K4Al4Ga2Se17 (Cmmm) | ML-DFT-r2SCAN | bandgap pressure coefficient α<sub>P</sub> -12 meV/GPa
TlAuCl<sub>2</sub> (thallium gold chloride) (R-3m, #166) | ML-r²SCAN+rVV10 shifted to the HSE06 gap | 589 nm birefringence 0.28
Rb<sub>3</sub>Ce<sub>3</sub>Zn<sub>6</sub>Se<sub>10</sub>S<sub>2</sub> (I-4m2, #119) | ML-r²SCAN+rVV10 shifted to the HSE06 gap | refractive index perpendicular to the c axis at 589 nm 2.25
GaP/In0.1875Al0.4375Ga0.375P on AlP(001) | ML-HSE06 + SOC | estimated bandgap of the first layer 2.19 eV
Tl2HfF6 (P-3m1) | ML-r²SCAN shifted to the HSE06 gap + SOC | 589 nm birefringence 0.031
LiPS<sub>2</sub> (P-1, #2) | ML-r²SCAN+rVV10 | volume 19.8 Å³/atom
Ca<sub>3</sub>C<sub>24</sub>F<sub>2</sub> (P6/mmm, #191) | ML-r²SCAN+rVV10 | 450 nm reflectance 25.0 %
PbAs<sub>2</sub>S<sub>4</sub> (P4/nbm, #125) | ML-DFT-HSE06 | estimated smallest direct gap 2.25 eV
CaLaBiFeN<sub>6</sub> (Cmm2, #35), at 300 kelvin | ML-r²SCAN+U | thermal diffusivity α (lattice only) 0.92 mm²/s
Rb<sub>3</sub>AgMn<sub>2</sub>F<sub>8</sub> (rubidium silver manganese fluoride) (P-3m1, #164) | ML-r²SCAN+U+rVV10 shifted to the HSE06 gap | real refractive index (589 nm) 1.51
FrZn<sub>2</sub>F<sub>5</sub> (francium zinc fluoride) (Imma, #74) | ML-r²SCAN shifted to the HSE06 gap | photovoltaic efficiency limit of a 0.5 μm film from direct optical transitions 0.0 %
Mg<sub>3</sub>Zn<sub>12</sub>BiAs<sub>9</sub> (magnesium zinc bismuth arsenide) (Cc, #9) | ML-r²SCAN+rVV10 | stiffness coefficient c<sub>11</sub> 116 GPa
Na<sub>6</sub>UO<sub>6</sub> (sodium uranium oxide) (R-3m, #166) | ML-DFT-r2SCAN | electron–LO-phonon coupling constant α<sub>e</sub> 12.5
Li<sub>2</sub>ZnF<sub>4</sub> (lithium zinc fluoride) (R-3, #148) | ML-DFT-r2SCAN | combined IR intensity of all vibrational modes 1587 km/mol
BeCa5Se6 (C2/m) | ML-DFT-HSE06 | estimated smallest direct gap 3.27 eV
In<sub>0.875</sub>Ga<sub>0.125</sub>As<sub>0.5</sub>Sb<sub>0.5</sub>–CdS heterointerface, coherently strained to (001)-oriented InP | ML-HSE06 + SOC | estimated bandgap of the second layer 2.08 eV
Sr<sub>2</sub>Ir<sub>2</sub>Pd intermetallic (Immm, #71) | ML-DFT-r2SCAN | mean ε2 over 800–2500 nm (interband only, no Drude term) 14.2
interface between CoAl(110) and SrF<sub>2</sub>(111) | ML-r²SCAN+rVV10 | metal–substrate distance 2.15 Å
V3N5 (Cmcm) | ML-DFT-r2SCAN | band gap E<sub>g</sub> neglecting spin-orbit coupling (r2SCAN) 0.45 eV
LaMn<sub>2</sub>In intermetallic (Pmma, #51) | ML-DFT-r2SCAN | transport spin polarization P<sub>t</sub> 18 %
Li2TiMn3Ag3O10 (C2/c) | ML-DFT-HSE06 | estimated smallest direct gap 2.26 eV
Y<sub>2</sub>Mg<sub>3</sub>Pd<sub>4</sub> intermetallic (P-3m1, #164) | ML-DFT-r2SCAN | longitudinal speed of sound 4.20 km/s
V<sub>9</sub>Ga<sub>2</sub>Co<sub>3</sub>Rh<sub>2</sub>N<sub>4</sub> (R3m, #160) | ML-DFT-r2SCAN | transport spin polarization P<sub>t</sub> -1 %
Zr<sub>5</sub>AlGa<sub>3</sub> intermetallic (P6<sub>3</sub>/mcm, #193) | ML-DFT-r2SCAN | stiffness coefficient c<sub>33</sub> 204 GPa